Estimated by a model fitted to DFT

| formula | method | remark | result |
|---|---|---|---|
| P3121 Se(10-10) on F-43m InAs(111)A | ML-estimated r2SCAN+rVV10 | - | work of separation per unit area 0.78 J m-2 |
| Ti2C(100) on FePt(001) | ML-estimated r2SCAN+rVV10 | - | work of separation per unit area 4.06 J m-2 |
| ThGe(100) on IrO2(110) | ML-estimated r2SCAN+rVV10 | - | work of separation per unit area 3.67 J m-2 |
| Ni3Sn4(100) on Hf2S(0001) | ML-estimated r2SCAN+rVV10 | - | work of separation per unit area 3.59 J m-2 |
| W2B(001) on BaMoO3(100) | ML-estimated r2SCAN+rVV10 | - | work of separation per unit area 5.03 J m-2 |
| I4/mmm SrGa4(112) on Fm-3m LaTe(100) | ML-estimated r2SCAN+rVV10 | - | work of separation per unit area 1.2 J m-2 |
| ScSe(100) on V3B4(001) | ML-estimated r2SCAN+rVV10 | - | work of separation per unit area 2.09 J m-2 |
| SrCaGe(001) on La4Ti3O12(0001) | ML-estimated r2SCAN+rVV10 | - | work of separation per unit area 0.99 J m-2 |
| DyH2(110) on rhombohedral LaAlO3(10-14) | ML-estimated r2SCAN+rVV10 | this method failed a lab check: work of separation | work of separation per unit area 1.98 J m-2 |
| WC(10-10) on Nb(110) | ML-estimated r2SCAN+rVV10 | - | work of separation per unit area 5.77 J m-2 |
| AgIn5Se8(001) on RbGeI3(100) | ML-estimated r2SCAN+rVV10 | - | work of separation per unit area 0.25 J m-2 |
| ε-GaSe(0001) on Ba2ZnAs2(110) | ML-estimated r2SCAN+rVV10 | - | work of separation per unit area 0.39 J m-2 |
| TiS3(001) on Ba2ZnAs2(110) | ML-estimated r2SCAN+rVV10 | - | work of separation per unit area 0.59 J m-2 |
| Ni2B(101) on BaSe(100) | ML-estimated r2SCAN+rVV10 | this method failed a lab check: work of separation | work of separation per unit area 1.17 J m-2 |
| ZnO(11-20) on WSe2(0001) | ML-estimated r2SCAN+rVV10 | - | work of separation per unit area 0.44 J m-2 |
| FeNi3(110) on HfRu(100) | ML-estimated r2SCAN+rVV10 | - | work of separation per unit area 4.42 J m-2 |
| Cu2GeTe3(010) on MgH2(100) | ML-estimated r2SCAN+rVV10 | this method failed a lab check: work of separation | work of separation per unit area 0.62 J m-2 |
| LaTe(100) on CuBS2(101) | ML-estimated r2SCAN+rVV10 | this method failed a lab check: work of separation | work of separation per unit area 1.3 J m-2 |
| Ce(111) on FeB-type TiB(210) | ML-estimated r2SCAN+rVV10 | this method has passed no lab check, and failed one on pairs that react | interface separation energy 3.03 J m-2 |
| CoSn2(100) on PtTe2(0001) | ML-estimated r2SCAN+rVV10 | - | work of separation per unit area 0.67 J m-2 |
| Sc(0001) on wurtzite-type AlN(11−20) | ML-estimated r2SCAN+rVV10 | this method failed its lab check | interface separation energy 2.8 J m-2 |
| PaAs2(001) on RuB2(110) | ML-estimated r2SCAN+rVV10 | - | work of separation per unit area 2.21 J m-2 |
| P-6m2 WC(10-10) on Fd-3m CoCr2O4(100) | ML-estimated r2SCAN+rVV10 | this method failed a lab check: work of separation | work of separation per unit area 1.98 J m-2 |
| CuPd(110) on In2O3(11−20) (corundum type) | ML-estimated r2SCAN+rVV10 | this method failed a lab check: a work of adhesion's change between two substrates | interface separation energy 1.51 J m-2 |